Wherever a method is named below, the value is a machine-learned estimate of what it would give, not a calculation or measurement. Some random noise has been added.

Modelling one Zn atom in an interstitial position where Ta5Si3 (relaxed from COD 1528331) meets Ge(100) (remark: an idealized interface) with ML-estimated r2SCAN meta-GGA, one finds that the interface segregation energy (referenced to the dopant inside the semiconductor, negative if the best interface site attracts it) is -3.23 eV.
Estimated interfacial segregation energy for an extra Co atom between lattice sites where La meets Si(100) (remark: an idealized interface) (ML-estimated r2SCAN meta-GGA): -1.53 eV.
Using ML-estimated r2SCAN meta-GGA, we find that the best-site segregation energy (interface minus semiconductor interior) for the Bi-on-Ge substitution sitting between the TiSi2 film and the Ge(111) surface (remark: an idealized interface) is -1.7 eV.
According to ML-estimated r2SCAN meta-GGA, the segregation energy (dopant energy at the best interface site minus that inside the semiconductor) for a single W interstitial in the interfacial region of YGe/SiGe(100) (remark: an idealized interface) equals about -2.0 eV.
The ML-estimated r2SCAN meta-GGA functional places the best-site segregation energy (interface minus semiconductor interior) for an interface between PtSi and Ge(110) containing Ga substituting for Ge (remark: an idealized interface) at -0.63 eV.
Property: segregation energy (energy change on moving the dopant from inside the semiconductor to its most stable interface site); system: substitutional N at the interface of ErBi on Si(111) (remark: an idealized interface); ML-estimated r2SCAN meta-GGA value: -2.0 eV.
Next is an interface between NiSi2 and SiGe(100) containing a substitutional C atom (remark: an idealized interface), where ML-estimated r2SCAN meta-GGA puts the interfacial dopant segregation energy at about 0.5 eV.
In ML-estimated r2SCAN meta-GGA, the segregation energy (energy change on moving the dopant from inside the semiconductor to its most stable interface site) associated with the Be_Si substitutional defect at the interface of Si(100) with an overlayer of PtGe (remark: an idealized interface) is -1.66 eV.
ML-estimated r2SCAN meta-GGA interfacial dopant segregation energy for one Ag atom in an interstitial position at the boundary between SiGe(110) and a film of RhSi (FeSi type) (remark: an idealized interface): about -2.06 eV.
